Values estimated by a neural network for possibly hypothetical materials:

[ML-r2SCAN+rVV10] Nb-terminated 211 MAX-type Nb₂AlC(0001) covered by Ca(111) (remark: this method failed a lab check): work of separation = 2.28 J/m²
[ML-r2SCAN+rVV10] wurtzite-type AlN(11−20) covered by Sn(100) (remark: this method failed a lab check): work of separation = 1.01 J/m²